Learned estimates of DFT results

ML-r²SCAN+U run on NiTiO3 in R-3, Ni and Ti on each other's sites, charge: 0 finished: energy to exchange two nearby atoms = 1.3 eV
ML-r²SCAN run on Eu₅Ge₃ in I4/mcm, Eu and Ge on each other's sites, charge: 0 finished: energy to exchange two nearby atoms = 3.3 eV
ML-r²SCAN run on Rh₃RuCa₂B₄ in P-4m2, Rh and Ru on each other's sites, charge: 0 finished: energy to exchange two nearby atoms = -0.2 eV
ML-r²SCAN+U run on Np₂AmBa₆Cs₆O₁₈ in Imm2, Np and Ba on each other's sites, charge: 0 finished: energy to exchange two nearby atoms = 2.0 eV
ML-r²SCAN run on BeAlMo in Cmcm, Al and Mo on each other's sites, charge: 0 finished: energy to exchange two nearby atoms = 1.9 eV
ML-r²SCAN run on BiGaTeO6 in P312, Ga and Te on each other's sites, charge: 0 finished: energy to exchange two nearby atoms = 1.9 eV
ML-r²SCAN run on BiRhRuO6 in Pc, Bi and Ru on each other's sites, charge: 0 finished: energy to exchange two nearby atoms = 1.7 eV
ML-r²SCAN run on PdInF5 in P21/c, Pd and In on each other's sites, charge: 0 finished: energy to exchange two nearby atoms = 1.2 eV
ML-r²SCAN run on Ru3GaAs2 in P212121, Ga and Ru on each other's sites, charge: 0 finished: energy to exchange two nearby atoms = 2.2 eV
ML-r²SCAN run on HfAl₄O₈ in C2/m, Al and Hf on each other's sites, charge: 0 finished: energy to exchange two nearby atoms = 1.2 eV
ML-r²SCAN run on Zn₃BeS₄ in P-43m, Be and Zn on each other's sites, charge: 0 finished: energy to exchange two nearby atoms = 0.0 eV
ML-r²SCAN run on Sc2CoIn in P4/mmm, Co and In on each other's sites, charge: 0 finished: energy to exchange two nearby atoms = 1.2 eV